According to ML-r²SCAN, the a-SiO$_2$/a-HfO$_2$ interface with Li–Ta oxide interlayer (cation ratio 50:50) (remark: a learned potential made the glass; this method failed a lab check; the HfO2 is largely crystalline) has a gate threshold voltage shift of -0.634 V.
At the ML-r²SCAN level, Mg2 O4 Si1 (Imma) shows an electronic dielectric permittivity ε$_{el}$ (r2SCAN meta-GGA) of 2.88.
At the ML-r²SCAN level, Ba1 Mg1 Mo6 S8 (P1) shows an electronic dielectric permittivity ε$_{el}$ (r2SCAN meta-GGA) of 10.4.
At the ML-r2SCAN+rVV10, quasi-harmonic to first order level, Ba1 Ge1 Pb1 (Immm) shows an average linear CTE at 300 K (r2SCAN) of 18.2 10⁻⁶/K.
At the ML-r2SCAN+rVV10 level, a-Nb–Sr–Hf–B–O (22.2 at.% Nb, 4.4 at.% Sr, 3.4 at.% Hf, 1.3 at.% B and 68.7 at.% O) (remark: a learned potential made the glass) shows a Young's modulus of elasticity of 70 GPa.
According to ML-r2SCAN with HSE06's shift, a-Y–Ba–O (23.8 at.% Y, 20.3 at.% Ba and 55.9 at.% O) (remark: a learned potential made the glass; this method failed a lab check) has an estimated optical band gap E$_g$ from the Tauc plot of 4.37 eV.
According to ML-r²SCAN, Hf5S8 (C2/m) has an estimated bandgap of 0.00 eV.
According to an ML model of a dielectric-dependent hybrid + spin-orbit coupling, the Ca$_{0.5}$Pb$_{0.5}$SnO$_3$–NaTa$_{0.5}$Nb$_{0.5}$O$_3$ heterointerface, (001) orientation, at the in-plane lattice constant of SrTiO$_3$ (remark: this method failed a lab check) has a barrier height for electrons going from Ca$_{0.5}$Pb$_{0.5}$SnO$_3$ to NaTa$_{0.5}$Nb$_{0.5}$O$_3$ of -0.70 eV.